| Compound | Symmetry | Case | Method | Remark | Result |
|---|---|---|---|---|---|
| LiMg3Ti7SiO16 | P1 | - | ML-r²SCAN+U | - | electron effective mass 8.5 m_0 |
| IrPd3 | R-3c | - | ML-r2SCAN | - | K0 221 GPa |
| interface of In0.375Al0.375Ga0.25P with Hg0.5Zn0.5S0.9375Se0.0625 (substrate: GaAs(001)) | - | - | ML-HSE06+SOC | this method failed a lab check | valence band offset of In0.375Al0.375Ga0.25P with respect to Hg0.5Zn0.5S0.9375Se0.0625 0.34 eV |
| ThIn5Si2Sn6Mo | Cmmm | one molybdenum and one thorium atom with their lattice sites swapped, charge: 0 | ML-r2SCAN | - | formation energy of a close antisite pair 2.08 eV |
| Au6Zn5Ga | C2/m | - | ML-r2SCAN | - | plasma frequency ωp 8.13 eV |
| Ir (111) on a rutile-type ZnF2 (100) substrate | - | - | ML-r²SCAN+rVV10 with HSE06 band edges | - | electron Schottky barrier 2.29 eV |
| Co2HgSnTeSe3 | Cm | neutral point defect Vac_Se, Se-rich | ML-r²SCAN+rVV10 | - | formation energy E_f 1.93 eV |
| WC on GaN (000-1) | - | - | ML-r²SCAN with HSE06 band edges | this method failed a lab check | electron Schottky barrier 0.51 eV |
| Fm-3m Al(110) on F-43m InSb(111)B, fit 2 | - | - | ML-r²SCAN+rVV10 with HSE06 band edges | this method failed a lab check | electron Schottky barrier 0.02 eV |
| Cs4Bi2Te3S2 | P2_1/c | (10-1) facet | ML-r2SCAN | - | ionization potential 3.87 eV |
| Cu2Cr2GeO6 | C2/m | - | ML-r²SCAN+U and HSE06 | - | electronic contribution to the dielectric constant 4.55 |
| interface of MgSe0.5625S0.4375 with In0.3125Al0.4375Ga0.25As0.75P0.25 (substrate: GaAs(001)) | - | - | ML-HSE06+SOC | this method failed a lab check | conduction band offset of In0.3125Al0.4375Ga0.25As0.75P0.25 with respect to MgS0.4375Se0.5625 -0.13 eV |
| t-lanthanum niobate | - | point defect Zr_La | ML-r²SCAN with HSE06 band edges | further charges may be stable | (0/+) donor level above the valence band 4.62 eV |
| PbCu2O2 | I4_1/amd | Cu_i diffusion, ion charge: 1, path: the easiest | ML-HSE06 on a learned potential's paths | - | migration barrier 0.17 eV |
| SrGa2Se2S2 | Fddd | - | ML-r²SCAN+rVV10 | - | mh 0.90 m_0 |
| amorphous SiO2/HfO2 with an oxide layer of 75% Tm and 25% W | - | - | ML-r2SCAN | a learned potential made the glass; this method failed a lab check; the HfO2 is largely crystalline | Vth change -0.142 V |
| interface between Cd3Mn and a-SiO2 | - | - | ML-r2SCAN | a learned potential made the glass | unrelaxed work of separation 0.08 J/m² |
| amorphous SiO2/HfO2 with an oxide layer of 50% Ba and 50% Na | - | - | ML-r2SCAN | a learned potential made the glass; this method failed a lab check; the HfO2 is largely crystalline | Vth change -1.499 V |
| Rb2NaSbBr6 | Fm-3m | - | ML-r²SCAN+rVV10 | - | electron effective mass 0.52 m_0 |
| In3Al3Ge | R-3 | - | ML-r2SCAN | - | plasma frequency ωp 7.16 eV |
| Sr4Zn6InGa3Ag2 | P63/mmc | - | ML-r2SCAN | - | predicted bandgap 0.00 eV |
| cubic GaP (110) on an orthorhombic Ca2SnO4 (010) substrate | - | - | ML-r²SCAN+rVV10 with HSE06 band edges | - | valence band offset of GaP with respect to Ca2SnO4 2.43 eV |
| Ag2InSbTe4 | I-4 | - | ML-HSE06 | - | predicted bandgap 0.85 eV |
| YReNSeF2 | R-3m | - | ML-r²SCAN+rVV10 | - | electron effective mass 1.28 m_0 |